These calculated values have been blurred a little, so none is exact.

For the Si₀.₅₆₂₅Ge₀.₄₀₆₂₅Sn₀.₀₃₁₂₅/Si interface on a (001) Si substrate, the VBO (Si₀.₅₆₂₅Ge₀.₄₀₆₂₅Sn₀.₀₃₁₂₅ − Si) at the approximate HSE06 + spin-orbit coupling level of theory is 0.7 eV.
Within the approximate HSE06 + spin-orbit coupling approximation, the VBO (AlN − Al₀.₅₆₂₅Ga₀.₄₃₇₅N) for AlN/Al0.5625Ga0.4375N on AlN(0001) (remark: this method failed a lab check: barrier for holes) takes the value -0.38 eV.
The approximate HSE06 + spin-orbit coupling value of the VBO (In₀.₅₆₂₅Ga₀.₄₃₇₅Sb − In₀.₆₂₅Al₀.₃₇₅Sb) for the InGaSb (56.25% In)/InAlSb (62.5% In) interface on a (001) In₀.₆₂₅Al₀.₃₇₅Sb substrate is 0.0 eV.
The short answer is that the approximate HSE06 + spin-orbit coupling VBO (In₀.₁₈₇₅Al₀.₈₁₂₅P − AlAs) for the InAlP (18.75% In)/AlAs interface on a (001) In₀.₃₇₅Al₀.₆₂₅P substrate is -0.51 eV.
System: the AlPSb (87.5% Sb)/GaSb interface on a (110) InAs substrate; functional: approximate HSE06 + spin-orbit coupling; VBO (AlP₀.₁₂₅Sb₀.₈₇₅ − GaSb): about -0.67 eV.
Our approximate HSE06 + spin-orbit coupling estimate of the VBO (In₀.₁₂₅Al₀.₇₅Ga₀.₁₂₅N − Al₀.₁₂₅Ga₀.₈₇₅N) for the In₀.₁₂₅Al₀.₇₅Ga₀.₁₂₅N/AlGaN (12.5% Al) interface on a (0001) GaN substrate (remark: this method failed a lab check: barrier for holes) is about -0.33 eV.
